Values estimated by a neural network for known or invented materials (not simulated directly).

## GaIn₁₂La₂Mg₂Y (Cmcm)
ML-DFT (r2SCAN) results
formation energy: -0.37 eV per atom

## AsCaRh₂Sb (P4/mmm)
ML-DFT (r2SCAN) results
formation energy: -0.69 eV per atom

## Br₅Cs₂STa (P6̄)
ML-r2SCAN+rVV10 results
formation energy: -1.58 eV per atom

## La₂PdPtSn₄ (Amm2)
ML-DFT (r2SCAN) results
formation energy: -0.89 eV per atom